formula	symmetry	case	functional	remark	result
glassy 67ZrO2-24WO3-9ZnO (mol%)	-	-	ML-r2SCAN+rVV10	a learned potential made the glass	density 5.8 g/cm3
Y3YbSc3Se8	R-3m	-	ML-r2SCAN	-	ωp 2.6 eV
glassy Ge8S39Te48Se5	-	-	ML-r2SCAN+rVV10	a learned potential made the glass	elastic modulus (E) 17 GPa
glassy Hf0.6Al0.26Lu0.14O1.137N0.442	-	-	ML-r2SCAN+rVV10	a learned potential made the glass	elastic modulus (E) 154 GPa
Mn3Rb2S4	Ibam, orthorhombic	-	ML-r2SCANh	-	estimated energy band gap 3.2 eV
Np3Y2Li4Na7S16	Fm-3m, cubic	at a temperature of 300 K	ML-r2SCAN+rVV10	-	κL (isotopically pure) 1.8 W m-1 K-1
CdMgYKSeS3	R3m, rhombohedral	P_S defect	an ML model of the study of a defect (r2SCAN+rVV10, against HSE06's band edges, with one trapped carrier's self-interaction removed)	further charges may be stable	ΔHf of the defect at EF = E_VBM + Eg/2 in its most favorable growth limit 1.0 eV
cubic Tl2PtCl6(111)/zinc-blende BN(110) heterointerface	-	-	ML-r2SCAN+rVV10 with HSE06 band edges	-	valence band discontinuity ΔEv (positive if higher in Tl2PtCl6) 0.4 eV
largely disordered AuRu–Al2O3 interface, interfacial oxygen 2 nm⁻²	-	-	ML-r2SCAN	a learned potential made the glass; this method failed a lab check	EWF 5.5 eV
Na2In2P4Se9S3	Fdd2	-	ML-r2SCAN+rVV10	without LO-TO splitting	maximum zone-center phonon frequency (no LO-TO splitting) 538 cm-1
In2Fe7P4Pt7	I4/mmm, tetragonal	-	ML-r2SCAN	without LO-TO splitting	maximum zone-center phonon frequency (no LO-TO splitting) 423 cm-1
Cd3Cr9S16	Cmc21	(041) surface	ML-r2SCAN	-	γ_surf 0.8 J/m^2
Y0.7Hf0.3O1.41N0.16 on a GaN substrate	-	-	ML-r2SCAN with hybrid band edges	a learned potential made the glass; this method failed a lab check	conduction band discontinuity (Y0.7Hf0.3O1.41N0.16 relative to GaN) 1.5 eV
MoInS3	P212121, orthorhombic	Ta_S defect, defect formation energy minimized over growth conditions	ML-r2SCAN+rVV10 with HSE06 band edges	further charges may be stable	E_form (EF at midgap) 4.1 eV
MoWO6	Amm2, orthorhombic	Ni_O defect	ML-HSE06	further charges may be stable	(+/0) thermodynamic transition level above the valence band edge 2.7 eV
InxGa1−xAs (x = 0.3125)/MgS0.625Se0.0625Te0.3125 heterojunction on a (001) In0.375Ga0.625As substrate	-	-	ML-HSE06 + SOC	this method failed a lab check	valence band discontinuity ΔEv (positive if higher in In0.3125Ga0.6875As) 1.0 eV
monoclinic barium orthotitanate	-	at a temperature of 300 K	ML-r2SCAN	-	κL (isotopically pure) 1.3 W m-1 K-1
Ge4Se9	Pca21, orthorhombic	Br_Se defect	ML-DD-RSH-CAM	further charges may be stable	(0/−) thermodynamic transition level above the valence band edge 1.7 eV
crystalline Nb3IrN4–SiO2 interface	-	-	ML-r2SCAN	a learned potential made the glass	ideal work of separation with unrelaxed surfaces 0.7 J/m^2
amorphous SiO2/HfO2 with a mixed-oxide dipole layer (75% Yb, 25% Ge)	-	-	ML-r2SCAN	a learned potential made the glass; this method failed a lab check; the HfO2 is largely crystalline	threshold-voltage change (ΔVTH) -0.21 V
crystalline Ti3HfN4–Al2O3 interface, interfacial oxygen 4.5 nm⁻²	-	-	ML-r2SCAN	a learned potential made the glass	ideal work of separation with unrelaxed surfaces 4.1 J/m^2
hexagonal Cr2AlC(0001)/β-ZrMo2O8(001), fit 2	-	-	ML-r2SCAN+rVV10	this method failed a lab check	interfacial work of separation 2.8 J/m^2
BN (boron nitride)	Fmm2, orthorhombic	Al_N defect, defect formation energy minimized over growth conditions	ML-r2SCAN with HSE06 band edges	further charges may be stable	E_form (EF at midgap) 7.7 eV
SnBaSi3O9	P-6c2, hexagonal	Y_Sn defect	ML-HSE06	further charges may be stable	(0/−) thermodynamic transition level above the valence band edge 0.8 eV
Fe8MnTa7Sb7S	P21/c, monoclinic	-	ML-r2SCAN	-	estimated energy band gap 0.0 eV
glassy 67SnO2-24.9GeO2-8.1Al2O3 (mol%)	-	-	ML-r2SCAN+rVV10	a learned potential made the glass	formation energy -1.9 eV/atom
Ca(001) on HfGeO4(001) (scheelite structure)	-	-	ML-r2SCAN+rVV10 with HSE06 band edges	-	n-type barrier height 1.4 eV
cubic ScAl3(111)/hexagonal MoSe2(0001) contact	-	-	ML-r2SCAN+rVV10 with HSE06 band edges	this method failed a lab check	n-type barrier height 0.5 eV
TbHgTl	P-62m	(11-21) surface	ML-r2SCAN	-	DFT-r2SCAN adsorption energy of atomic oxygen -2.5 eV
Ni2Co	P63/mmc, hexagonal	(0001) facet	ML-r2SCAN	-	work function Φ 4.8 eV
CdS/MgSe heterojunction on a (001) In0.25Ga0.75As substrate	-	-	ML-HSE06 + SOC	this method failed a lab check	conduction band discontinuity ΔEc (positive if higher in MgSe) 1.3 eV
BiSc3Er4O12	I4/mmm, tetragonal	(001) facet	ML-r2SCAN	4f levels left out	E_vac − E_VBM 5.3 eV